Machine-learning estimates, not calculations

| formula | method | remark | result |
|---|---|---|---|
| aluminum(111)/dimolybdenum carbide (111) | ML-predicted r2SCAN+rVV10 | this method has passed no lab check, and failed one on pairs that react | ideal work of separation (W_sep) 3.28 J/m2 |
| TiAlN₂(001) [P4/mmm] [rock salt (100)] with a Gd₂BiO₂(001) [I4/mmm] overlayer | ML-predicted r2SCAN+rVV10 | - | separation work 1.89 J/m2 |
| palladium(111)/Ca-terminated calcium stannate (010) | ML-predicted r2SCAN+rVV10 | this method failed a lab check: a work of adhesion's change between two substrates | ideal work of separation (W_sep) 1.18 J/m2 |
| copper(111) [Fm3̄m] with a palladium diantimonide (111) [Pa3̄] overlayer | ML-predicted r2SCAN+rVV10 | - | separation work 2.25 J/m2 |
| zinc diarsenide (100) [P2₁/c] with a Bi₂OS₂(001) [P4/nmm] overlayer | ML-predicted r2SCAN+rVV10 | - | separation work 0.4 J/m2 |
| Pnma TiB(101) on Pmn21 AgCu2PS4(010) | ML-predicted r2SCAN+rVV10 | this method failed a lab check: work of separation | separation work 3.31 J/m2 |
| Ca₂Ga₂O₅(110) [Ima2] with a thorium mononitride (100) [Fm3̄m] overlayer | ML-predicted r2SCAN+rVV10 | this method failed a lab check: work of separation | separation work 1.88 J/m2 |
| magnesium(101̄1) [P6₃/mmc] with a dysprosium(0001) [P6₃/mmc] overlayer | ML-predicted r2SCAN+rVV10 | - | separation work 1.82 J/m2 |